ML estimates (not first-principles results):

Formula	Method	Remark	W_sep [J m⁻²]
Pa-3 RhAs2(100) with a Fm-3m LaN(100) overlayer	ML-r2SCAN+rVV10	this method failed a lab check	1.35